Machine-learning estimates, not calculations

Calculations on the La-on-Hf substitution immediately neighbouring the F_O substitutional defect in m-HfO2 with estimated HSE06 yield a complex binding energy with E_F at the host's own trapped hole's level of 0.08 eV.